Values estimated by a neural network for possibly hypothetical materials (not simulated directly)

Compound; Space group; System; Functional; Ionization potential [eV]
FeAg2SiS4; Pmn2_1; (111) slab; ML-DFT-r2SCAN; 5.28
Sr10As2Se7; P2_1/c; (10-1) slab; ML-DFT-r2SCAN; 3.51
VFe3O7; R3m; (01-18) slab; ML-r2SCAN+U; 6.87
C2H5N5; P31; (01-11) surface; ML-r2SCAN+rVV10; 6.53
manganese(II) fluoride (MnF2); R-3m; (11-20) slab; ML-r2SCAN+U+rVV10; 6.27
Ba2GeO3; R-3m; (10-11) slab; ML-r2SCAN+U; 3.06
zirconium tungstate (ZrW2O8); P-3m1; (01-11) slab; ML-DFT-r2SCAN; 8.69
strontium orthotitanate (Sr2TiO4); I4/mmm; (001) slab; ML-DFT-r2SCAN; 4.07